## trigonal MnCoAs2 (space group P-3m1), (21-32) face
ML-DFT-r2SCAN results
r2SCAN E_ad(CO): -1.4 eV

## tetragonal Ca3La3In3Ni2Bi3 (space group P4/mmm)
ML-DFT-r2SCAN results
unscreened plasma frequency: 2.8 eV